Output of a DFT surrogate for materials that may not exist:

Crystal; Space group; Case; Functional; CBM depth below vacuum [eV]
Cs4NaGeWO3F9; R3m, rhombohedral; (11-20) slab, from the bulk band edges; ML-DFT-r2SCAN; 1.5
Fr2GeTeO6; P-31c, trigonal; (0001) slab, from the bulk band edges; ML-DFT-HSE06; 0.5
SnLu2Se4; Cmmm, orthorhombic; (0 1 0) slab, from the bulk band edges; ML-DFT-HSE06; 3.4
CoMnSr3O6; C2/c, monoclinic; (0 1 0) slab, from the bulk band edges; ML-DFT-HSE06; 0.5
CaAg2S2; Pnma; (001) surface, from the bulk band edges; ML-DFT-r2SCAN; 3.9
C18H12BrNO3; P1, triclinic; (1 0 1) slab, from the bulk band edges; ML-DFT-r2SCAN; 3.3
SbB2O6C; P63/mmc, hexagonal; (10-10) slab, from the bulk band edges; ML-DFT-r2SCAN; 3.9
Mg2Te3O8; C2/c, monoclinic; (1 0 0) slab, from the bulk band edges; ML-DFT-HSE06; 1.7
SnMg2S4; P4122, tetragonal; (0 0 1) slab, from the bulk band edges; ML-DFT-r2SCAN; 4.6
Ca2Rb2Si3O9; Pc, monoclinic; (0 1 0) slab, from the bulk band edges; ML-DFT-HSE06; 0.4
Cu2ScAlTe4; I-4; (001) surface, from the bulk band edges; ML-DFT-HSE06; 4.2
Sc3Cu2CsSe6; C2/m, monoclinic; (2 0 -1) slab, from the bulk band edges; ML-DFT-HSE06; 3.3